A fitted model's guesses (not first-principles results).

ML-r2SCAN run on Co5Pd4Sn (space group P4/m) finished: min(E_non-FM) − EFM = 29 meV per magnetic atom
ML-r²SCAN+U run on Y₄Mg₂TiV₃O₁₆ (space group C2/m) finished: F_vib(50 K) = 68.6 meV atom⁻¹
ML-HSE06 run on Sn₃In₄ (space group I-43d) finished: ρ = 6.66 g cm⁻³
ML-r2SCAN run on Sr₃Ni₁₁Ge₁₀Pt (space group Pmmm) finished: product of resistivity and electron mean free path along the most favourable axis = 10.2 ×10⁻¹⁶ Ω m²